Estimated by a model fitted to DFT

Task: estimate the estimated HSE06 result for a Sc_Ti substitution beside Lu in place of one Ti atom in tetragonal SrTiO3 (I4/mcm).
Answer: binding energy of the neutral pair 0 eV

Task: estimate the ML-predicted HSE06 result for Al at a Hf site next to a Cr_i interstitial in monoclinic HfO2 (remark: shallow levels aren't counted).
Answer: -1/-2 level relative to the VBM 5.26 eV

Task: estimate the ML-predicted HSE06 result for substitutional F on the N sublattice paired with Si on the N site in wurtzite GaN.
Answer: binding energy evaluated at mid-gap 1.24 eV

Task: estimate the ML-predicted r2SCAN result for diffusing N interstitials carrying total charge +2 in 4H-SiC.
Answer: hopping barrier for long-range diffusion 2.51 eV

Task: estimate the ML-HSE06 result for the Se_O-Si_Zn pair in InGaZnO4 (P2/m) (an ordered alloy).
Answer: neutral binding energy -0.17 eV

Q: What does ML-estimated HSE06 give for Mg substituting for Ga and a single Mg atom replacing Ga on neighbouring sites in ZB GaAs?
A: The binding energy (positive if they attract) (between neutral defects) is -0.05 eV.

Q: What does surrogate HSE06 give for substitutional Ge on the Ga sublattice beside As substituting for O in monoclinic Ga2O3 (remark: shallow levels aren't counted)?
A: The +4/+2 ionization level above the VBM is 1.25 eV.

Task: estimate the ML-estimated HSE06 result for a complex of a carbon interstitial and a chromium atom at an interstitial site in ceria (CeO2) (Fm-3m) (remark: shallow levels aren't counted).
Answer: ε(-1/-2) above the valence band maximum 3.31 eV

Task: estimate the ML-HSE06 result for the nearest-neighbour configuration of the K_i defect and K at an interstitial site in zinc-blende InP (F-43m).
Answer: binding energy at E_F = the valence band's top -0.28 eV

Q: What does ML-estimated HSE06 give for the nearest-neighbour configuration of a single Na interstitial and one Cl atom in an interstitial position in silicon?
A: The fixed-charge binding energy for Cl_i(+1) + Na_i(+1) → Cl_i–Na_i(+2) is -0.06 eV.

Q: What does ML-estimated HSE06 give for a single Cl interstitial directly beside the C_O substitutional defect in rutile TiO2 (remark: shallow levels aren't counted)?
A: The transition level for -2/-3 relative to the VBM is 3.1 eV.

Task: estimate the ML-predicted HSE06 result for a nearest-neighbor pair of phosphorus replacing a nitrogen atom and a lithium atom occupying a boron site in cubic BN.
Answer: binding energy (positive if they attract) (Li_B(0) + P_N(+1) → Li_B–P_N(+1)) 3.6 eV

Task: estimate the ML-estimated HSE06 result for Nb on Zr's site next to Nb on Zr's site in monoclinic ZrO2 (remark: shallow levels aren't counted).
Answer: transition level for -1/-2 relative to the VBM 4.68 eV

Q: What does ML-HSE06 give for the interstitial Ca atom, q = +2 in LaAlO3 (rhombohedral)?
A: The rate-limiting migration barrier is 1.56 eV.

Task: estimate the ML-predicted HSE06 result for a complex of substitutional Na on the Mg sublattice and P in place of one Mg atom in rock-salt MgO.
Answer: charge-neutral pair binding energy 5.66 eV

Q: What does ML-estimated r2SCAN give for interstitial Pt in the 0 charge state in In0.5Ga0.5As, with In and Ga in alternate (001) planes (the real alloy is mostly random)?
A: The migration enthalpy is 0.63 eV.

Q: What does ML-HSE06 give for a complex of sulfur at a germanium site and tellurium in place of one germanium atom in diamond-cubic Ge?
A: The neutral complex dissociation energy is 1.67 eV.

Task: estimate the surrogate r2SCAN result for interstitial Sb, q = +3 in Al2O3 (C2/m) (θ-phase).
Answer: energy barrier for diffusion (excluding formation) 1.32 eV

Task: estimate the ML-estimated HSE06 result for the As_Al-Ni_Al complex in wurtzite AlN.
Answer: binding energy for As_Al(+2) + Ni_Al(0) → As_Al–Ni_Al(+2) 0.02 eV

Q: What does surrogate HSE06 give for the first-neighbour pair formed by the In-on-Ga substitution and C at a site normally held by P in zinc-blende GaP (F-43m)?
A: The energy lowering upon pairing, C_P(-1) + In_Ga(0) → C_P–In_Ga(-1) is 0.09 eV.

Q: What does ML-HSE06 give for interstitial Cl directly beside the H_i defect in zinc-blende ZnTe?
A: The binding energy (positive if they attract) (between neutral defects) is 2.62 eV.

Q: What does surrogate HSE06 give for the nearest-neighbour pair of one Ba atom in place of a host Be atom and Li substituting for Be in wurtzite BeO (P63mc)?
A: The binding energy (positive if they attract) (between neutral defects) is 1.55 eV.

Q: What does estimated HSE06 give for the S-on-Si substitution paired with P on the Si sublattice at nearest-neighbour distance in zinc-blende SiGe (F-43m) (an ordered alloy) (remark: shallow levels aren't counted)?
A: The energy of the +3/+2 transition above the valence band top is 0.06 eV.

Task: estimate the ML-estimated HSE06 result for the P_O-V_In pair in bixbyite In2O3 (Ia-3).
Answer: complex binding energy with E_F at mid-gap 6.51 eV